Surrogate-model predictions

formula & case & method & result \\
\hline
GaAs & Ge$_{\mathrm{Ga}}$-In$_{\mathrm{Ga}}$ complex & estimated HSE & E$_{b}$ for Ge$_{\mathrm{Ga}}^{•}$ + In$_{\mathrm{Ga}}^{×}$ -> (Ge$_{\mathrm{Ga}}$-In$_{\mathrm{Ga}}$)$^{•}$ (energy released on pairing) 0 eV \\
ZnTe & Li$_{\mathrm{Zn}}$-Mg$_{\mathrm{Zn}}$ complex & estimated HSE & E$_{b}$ for neutral pair from neutral constituents (energy released on pairing) 0.04 eV \\